crystal & functional & ρ$_{mass}$ [g/cm³] \\
\hline
non-crystalline 77.3SiO$_{2}$–16.6Al$_{2}$O$_{3}$–6.1Ta$_{2}$O$_{5}$ (mol%) & an ML model of a learned potential & 2.81 \\
amorphous Si11Te84Se5 & an ML model of a learned potential & 5.25 \\
non-crystalline 34.2Al$_{2}$O$_{3}$–45.6SiO$_{2}$–10.7TiO$_{2}$–9.4MgO (mol%) & an ML model of a learned potential & 2.65 \\
non-crystalline Ge$_{23}$Te$_{71}$Se$_{6}$ & an ML model of a learned potential & 5.25 \\